Estimates, from a fitted model

ML-estimated hardness [GPa]
Sc0.76Ta0.24Co2, 7.8
Mo2TiCrC2, 10
Ho0.6Yb1.4Ga (No. 62), 1.7
B2CuTe4, 4.4
EuCeKS3 (No. 62), 1.8
InGaSi2O7, 10
Ti0.6832V0.1708Zr0.202Al0.944, 5.5
BaGa2Rh2, 3.7
HfSr4, 0.57
CoAlP, 10
ZrNiGe, 7.1
CaZn5Si4O14, 7.8
CeAlI, 2.5
CuTiSe2, 2.3
Bi4Mg3Te18Y6, 1.4
P3Bi7O18, 3.8
AgTe2, 1.4
Cd2.98Lu0.02Sb2, 0.8
SmIn12Rh4, 4.0
Ta4TlN3, 9
Ti1.1Pt0.9, 7.0
HgPt2O3, 4.6
Mn7As, 6.2
SrCuSbS3, 1.8